Machine-learning estimates, not calculations

Q: What does ML-predicted HSE06 give for substitutional C on the N sublattice next to a N_i interstitial in wurtzite GaN (remark: shallow levels aren't counted)?
A: The thermodynamic +3/+2 level above the valence band is 0.4 eV.

Task: estimate the ML-predicted HSE06 result for Nb on the Hf sublattice adjacent to substitutional La on the Hf site in polar orthorhombic HfO2 (Pca21) (remark: shallow levels aren't counted).
Answer: transition level for 0/-1 relative to the VBM 4 eV